Within ML-r²SCAN+rVV10, monolayer PdS2 on Ca2N is found to have a unrelaxed work of separation of 2.25 J/m². Within ML-r²SCAN+rVV10, monolayer BiOCl on Ir(111) is found to have a unrelaxed work of separation of 0.43 J/m². InSe monolayer supported on Cd(0001) was studied in ML-r²SCAN+rVV10, where its unrelaxed work of separation equals 0.37 J/m². Within ML-r²SCAN+rVV10, MoSSe monolayer (Se side down) supported on Ti(0001) is found to have a unrelaxed work of separation of 1.98 J/m². Within ML-r²SCAN+rVV10, BiOBr monolayer supported on NbSe2 is found to have a unrelaxed work of separation of 0.23 J/m². Within ML-r²SCAN+rVV10, BiOBr monolayer supported on Td-WTe2 is found to have a unrelaxed work of separation of 0.21 J/m². InSe monolayer supported on Ti2CCl2 was studied in ML-r²SCAN+rVV10, where its unrelaxed work of separation equals 0.22 J/m². WSSe monolayer (Se side down) supported on Pd(110) was studied in ML-r²SCAN+rVV10, where its unrelaxed work of separation equals 1.34 J/m².